Estimated by a model fitted to DFT

Crystal	Theory	Remark	Work of interfacial separation [J m-2]
Fm-3m Pt(100) on I4/mcm CuAl2(211)	ML-r2SCAN+rVV10	-	5.08
Pm-3m ZrRu(110) on F-43m CdS(110)	ML-r2SCAN+rVV10	this method failed a lab check: work of separation	2.33